Approximate values from a learned model for known or invented materials (not first-principles results):

Crystal, Space group, System, Functional, IP [eV]
cubic Ag3Ge2Si3P6, I-43m, (110) face, ML-r²SCAN+rVV10, 5.3